ML-r2SCAN gives La2Pt9Co in Cmmm a mean atomic volume of 18.2 Å³ per atom.

ML-r2SCAN predicts that Li3Mg6Sn5Pd8 in P4/mmm has a mean atomic volume of 17.3 Å³ per atom.

ML-r2SCAN gives Nb10Fe7Si8NiOs8 in I-43m a mean atomic volume of 14.3 Å³ per atom.

ML-r2SCAN gives RbNa8Mg4 in Cmmm a mean atomic volume of 35.1 Å³ per atom.

ML-HSE06 predicts that Ba3ScHf2O8F in P4mm has a mean atomic volume of 14.9 Å³ per atom.

ML-r2SCAN predicts that Ta3OsW4O8 in Cm has a mean atomic volume of 12.5 Å³ per atom.

ML-r²SCAN+rVV10 predicts that C9H14BrSb in Cm has a mean atomic volume of 10.4 Å³ per atom.

ML-r2SCAN predicts that Rh3Zn3Sb in P-62m has a mean atomic volume of 15.2 Å³ per atom.

ML-r2SCAN gives Ta3V15Mo4W2 in I-4m2 a mean atomic volume of 14.5 Å³ per atom.

ML-r2SCAN predicts that Tm5Mn2 in C2/c has a mean atomic volume of 25.7 Å³ per atom.

ML-r2SCAN gives Ba8Al3SnPt2Rh7 in C2/m a mean atomic volume of 26.9 Å³ per atom.

ML-r2SCAN predicts that La2MgZn5 in Cmcm has a mean atomic volume of 21.9 Å³ per atom.

ML-r2SCAN gives Mg14NpNi7C8 in P3 a mean atomic volume of 13.8 Å³ per atom.

ML-PBEsol gives YZr3C2O2 in R-3m a mean atomic volume of 12.8 Å³ per atom.

ML-r²SCAN+rVV10 predicts that Cs4LaCrCuS7 in P6_3/mmc has a mean atomic volume of 30.0 Å³ per atom.

ML-r²SCAN+rVV10 predicts that RbCeAgSe3 in P2_1/m has a mean atomic volume of 29.5 Å³ per atom.